Predictions of a model fitted to DFT for materials that may not exist (not simulated directly):

| formula | space group | functional | mh [m₀] |
|---|---|---|---|
| BaB3C2N | P1 | ML-r²SCAN | 0.67 |